Surrogate-model predictions

Formula & Functional & Remark & Work of separation [J/m²] \\
\hline
yttrium disilicate (111) (thortveitite type) covered by zinc(0001) & ML-estimated r2SCAN+rVV10 & this method failed a lab check: a work of adhesion's change between two substrates & 0.6 \\
film of niobium diarsenide (20-1) [C2/m] on MgAg(100) [Pm-3m] & ML-estimated r2SCAN+rVV10 & - & 2.21 \\
P-3m1 Sb2Te(0001) on Fm-3m Mg2Ge(111) & ML-estimated r2SCAN+rVV10 & this method failed a lab check: work of separation & 0.72 \\
film of cobalt monosilicide (100) [P2_13] on potassium chloride (100) [Fm-3m] & ML-estimated r2SCAN+rVV10 & this method failed a lab check: work of separation & 0.63 \\
film of tin dioxide (110) [P4_2/mnm] on thallium bismuth telluride (0001) [R-3m] & ML-estimated r2SCAN+rVV10 & - & 0.59 \\
film of ThIr5(10-10) [P6/mmm] on SrPd2(100) [Fd-3m] & ML-estimated r2SCAN+rVV10 & - & 2.93 \\
film of titanium disilicide (010) [Fddd] on Ta4N5(100) [I4/m] & ML-estimated r2SCAN+rVV10 & - & 2.69 \\
R-3m Sb(0001) on F-43m ScNiBi(110) & ML-estimated r2SCAN+rVV10 & this method failed a lab check: work of separation & 0.88 \\
film of trinickel diselenide (10-11) [R32] on SiGe(110) [F-43m] & ML-estimated r2SCAN+rVV10 & this method failed a lab check: work of separation & 1.37 \\
Pm-3m YAg(110) on P-421c Pd4Se(001) & ML-estimated r2SCAN+rVV10 & - & 3.87 \\
V-ended trivanadium silicide (001) (A15 type) covered by lead(111) & ML-estimated r2SCAN+rVV10 & this method has passed no lab check, and failed one on pairs that react & 2.14 \\
Zn(0001) on BeAl2O4(100) (olivine structure) & ML-estimated r2SCAN+rVV10 & this method failed a lab check: a work of adhesion's change between two substrates & 1.09 \\
Pm-3m MgAg(100) on I-42d AgGaTe2(101) & ML-estimated r2SCAN+rVV10 & this method failed a lab check: work of separation & 1.28 \\
Fm-3m Pt(110) on Pnma NdGaO3(001) & ML-estimated r2SCAN+rVV10 & this method failed a lab check: work of separation & 2.12 \\
Ti-ended titanium aluminum carbide 312 (0001) (312 MAX type) covered by lithium(110) & ML-estimated r2SCAN+rVV10 & this method has passed no lab check, and failed one on pairs that react & 1.93 \\
P4/mmm NbIr(101) on C2/m NbSb2(10-1) & ML-estimated r2SCAN+rVV10 & - & 2.58 \\
film of sodium bromide (100) [Fm-3m] on LiRhO2(10-14) [R-3m] & ML-estimated r2SCAN+rVV10 & - & 0.58 \\
film of YCu5(10-10) [P6/mmm] on BaPd(111) [Cmcm] & ML-estimated r2SCAN+rVV10 & - & 2.04 \\
film of niobium diantimonide (10-1) [C2/m] on LaZn5(11-21) [P6/mmm] & ML-estimated r2SCAN+rVV10 & - & 1.64 \\
film of YGe(001) [Cmcm] on palladium monogermanide (101) [Pnma] & ML-estimated r2SCAN+rVV10 & - & 1.91 \\
P213 RhSi(110) on P63/mmc Tm(0001) & ML-estimated r2SCAN+rVV10 & - & 3.77 \\
vanadium pentoxide (001) (shcherbinaite type) covered by calcium(111) & ML-estimated r2SCAN+rVV10 & this method failed a lab check: a work of adhesion's change between two substrates & 3.49 \\
film of Pd7Se2(001) [P2_1/c] on cobalt monogermanide (110) [C2/m] & ML-estimated r2SCAN+rVV10 & - & 2.77 \\
ruthenium diboride (110) (ruthenium diboride type) covered by rhenium(0001) & ML-estimated r2SCAN+rVV10 & this method has passed no lab check, and failed one on pairs that react & 5.04 \\
film of molybdenum mononitride (10-10) [P6_3mc] on SiGe(110) [F-43m] & ML-estimated r2SCAN+rVV10 & this method failed a lab check: work of separation & 2.85 \\
film of YbIn(111) [Pm-3m] on YbHg(111) [Pm-3m] & ML-estimated r2SCAN+rVV10 & - & 2.27 \\
Pm-3m PrMg(111) on I4/mmm KAgO(101) & ML-estimated r2SCAN+rVV10 & this method failed a lab check: work of separation & 1.26 \\
film of magnesium(10-10) [P6_3/mmc] on boron subphosphide (01-12) [R-3m] & ML-estimated r2SCAN+rVV10 & this method failed a lab check: work of separation & 2.54 \\
film of zirconium monotelluride (10-10) [P-6m2] on zirconia(100) [P4_2/nmc] & ML-estimated r2SCAN+rVV10 & this method failed a lab check: work of separation & 0.41 \\
film of zirconium dodecaboride (100) [Fm-3m] on strontium telluride (100) [Fm-3m] & ML-estimated r2SCAN+rVV10 & this method failed a lab check: work of separation & 0.86 \\
Cmc21 MoP2(021) on P63/mmc La(0001) & ML-estimated r2SCAN+rVV10 & - & 2.88 \\
film of nickel subsulfide (10-11) [R32] on zirconium(0001) [P6_3/mmc] & ML-estimated r2SCAN+rVV10 & - & 3.56 \\